Approximate values from a learned model for possibly hypothetical materials:

When MgBe5P4 [P2/m] is calculated with ML-r²SCAN and r²SCAN+rVV10, the electronic dielectric constant is 9.